In place of calculations or measurements, all entries below give a machine-learned model's estimate of what the named method would yield. Some random noise has been added.

At the ML-predicted DFT-HSE06 level, the association energy for neutral pair from neutral constituents (isolated defects minus complex) for Bi_N–Mn_i in hexagonal boron nitride is 0.20 eV.
If ML-predicted DFT-HSE06 is used for a vacancy of Al next to interstitial S in zinc-blende AlAs (F-43m), the resulting association energy (neutral defects, positive means attraction) is about 2.59 eV.
Q: What is the ML-predicted DFT-HSE06 binding energy Eb for neutral defects (> 0 is attractive) for the Mo_Ti–Li_Ti pair in anatase TiO2 (I41/amd)? A: 2.1 eV.
The ML-predicted DFT-HSE06 result for the binding energy E_b for neutral defects (positive = bound) of a fluorine substitutional on oxygen neighboring a vacant oxygen site in cubic yttrium oxide is -0.2 eV.
In the ML-predicted DFT-HSE06 description of a nearest-neighbor V<sub>O</sub>–N<sub>O</sub> pair in anatase (titanium(IV) oxide), the binding energy for neutral defects (positive = bound) is about 1.8 eV.
ML-predicted DFT-HSE06 complex binding energy (neutral pair from neutral constituents, positive if bound) for a defect pair of a substitutional Sn impurity at the W site and a substitutional Si impurity at the S site (Sn_W–Si_S) in 2H-tungsten disulfide: 0.50 eV.
Applied to S on O's site next to Sb on Hf's site in HfSiO4 (I41/amd), ML-predicted DFT-HSE06 gives the binding energy for neutral defects (energy released on pairing) as about 0.6 eV.
Estimated binding energy Eb for neutral pair from neutral constituents (> 0 is attractive) for As on N's site next to interstitial Sc in Si2N2O (Cmc21) (ML-predicted DFT-HSE06): 0.4 eV.
